# Learned estimates of DFT results (not first-principles results)

Q: What does ML-r²SCAN with HSE06 band edges give for interstitial arsenic (As_i) in orthorhombic Ba3GaAs3 in No. 62 (remark: further charges may be stable)?
A: The (0/+) level relative to the valence band maximum is 0.5 eV.

Q: What does ML-r²SCAN give for orthorhombic copper barium tin selenide in No. 40 (remark: without LO-TO splitting)?
A: The highest optical phonon frequency at Γ is 237 cm⁻¹.

Q: What does ML-HSE06 + spin-orbit coupling give for Zn0.8125Cd0.1875S/GaP0.5625Sb0.4375 on GaAs(001) (remark: this method failed a lab check)?
A: The barrier height for electrons going from Zn0.8125Cd0.1875S to GaP0.5625Sb0.4375 is 0.3 eV.

Q: What does ML-r²SCAN with hybrid band edges give for a-TbScO3 in contact with In2AsP (remark: a learned potential made the glass; this method failed a lab check; 4f levels left out)?
A: The conduction-edge offset (TbScO3 minus In2AsP) is 2.9 eV.

Q: What does ML-r²SCAN give for amorphous 71.7SiO2·21.4CaO·7Y2O3 (remark: a learned potential made the glass)?
A: The DC dielectric constant is 7.3.

Task: estimate the ML-r²SCAN+rVV10 result for the tetragonal NbSiSb (112) surface in No. 129.
Answer: E_surf 1.8 J/m^2

Q: What does ML-HSE give for monoclinic YFe7O12 in No. 15?
A: The predicted band gap is 3.0 eV.

Task: estimate the ML-r²SCAN result for monoclinic Tb3CrAg8Si4N4 in No. 15 (remark: 4f levels left out).
Answer: predicted band gap 0.0 eV

Q: What does ML-r²SCAN give for Ir and P on each other's sites in ZrIrP in P-62m (charge: 0)?
A: The total energy change on exchanging the positions of two nearby atoms is 2.5 eV.

Task: estimate the ML-HSE06 on a learned potential's paths result for vacancy-mediated nitrogen self-diffusion in trigonal Ge3WN6 in No. 156 (ion charge: 2, path: the easiest).
Answer: migration energy 1.5 eV

Task: estimate the ML-HSE result for amorphous Si0.7Al0.22Y0.08O1.415N0.29 (remark: a learned potential made the glass).
Answer: predicted electronic gap counting tail states 4.9 eV

Task: estimate the ML-GGA-PBEsol result for hexagonal YNiMn in No. 189.
Answer: intrinsic resistivity at 300 K 83 μΩ-cm

Q: What does ML-HSEsol give for monoclinic Be2Al8Se7S7 in No. 4?
A: The ε(0) is 7.

Q: What does ML-r²SCAN give for the (010) surface of GdGaOS2 in Pca21 (from the bulk band edges)?
A: The IP is 7.2 eV.

Q: What does ML-HSE give for Sr vacancy in SrTeO4 in I41/a (remark: further charges may be stable)?
A: The (0/+) level relative to the valence band maximum is 1.2 eV.

Task: estimate the ML-r²SCAN with HSE06 band edges result for As on F's site in K2GeF6 in P-3m1 (remark: further charges may be stable).
Answer: (0/+) level relative to the valence band maximum 3.9 eV